Properties predicted by machine learning for materials that may not exist (not simulated directly).

compound; space group; method; static dielectric constant
cesium strontium iodide; Cmcm; ML-r²SCAN; 6.8
Mg2(OH)3Cl; Pnma; ML-r²SCAN; 5.87